* monoclinic Ba$_{24}$WSb$_{7}$Te$_{48}$ [No. 8]: ML-HSE06 predicted bandgap 0.69 eV
* monoclinic CoMnS$_{4}$ [No. 14]: ML-HSE06 predicted bandgap 0.27 eV
* orthorhombic SrAcAgTe$_{3}$ [No. 62]: ML-r²SCAN+rVV10 heat of formation -1.51 eV per atom
* orthorhombic Y$_{25}$Ta$_{3}$Nb$_{2}$Pt$_{10}$ [No. 25]: ML-r2SCAN predicted bandgap 0.00 eV